Surrogate-model predictions

Pm-3m HfIr3(100) on Fddd TiSi2(111) / estimated r2SCAN+rVV10 / work of separation 5.3 J/m²
W2B (101)/Ti5Si3 (10-11) stack / estimated r2SCAN+rVV10 / work of separation 5.2 J/m²
Pb (111) on LiF (110) (rock salt structure) / estimated r2SCAN+rVV10 (remark: this method failed a lab check: a work of adhesion's change between two substrates) / work of separation 0.3 J/m²
I41md TaP(001) on P42/mnm MgTa2O6(100) / estimated r2SCAN+rVV10 (remark: this method failed a lab check: work of separation) / work of separation 2.5 J/m²
Ag (100)/MgSiAs2 (001) stack / estimated r2SCAN+rVV10 (remark: this method failed a lab check: work of separation) / work of separation 1.4 J/m²
NbP (101)/CuGaO2 (11-20) stack / estimated r2SCAN+rVV10 (remark: this method failed a lab check: work of separation) / work of separation 1.7 J/m²
Pm-3m YPd3(100) on Fd-3m SrPd2(111) / estimated r2SCAN+rVV10 / work of separation 2.3 J/m²
Mo (110) on NiSi (011) (MnP structure) / estimated r2SCAN+rVV10 (remark: this method has passed no lab check, and failed one on pairs that react) / work of separation 4 J/m²
ScSb (100)/WC (10-11) stack / estimated r2SCAN+rVV10 / work of separation 2.4 J/m²
SrPd5 (10-10)/ZnO (11-20) stack / estimated r2SCAN+rVV10 (remark: this method failed a lab check: work of separation) / work of separation 1.4 J/m²
TlCl (100)/MgAs4 (101) stack / estimated r2SCAN+rVV10 / work of separation 0.5 J/m²
BeO (11-20)/BaS3 (100) stack / estimated r2SCAN+rVV10 / work of separation 0.3 J/m²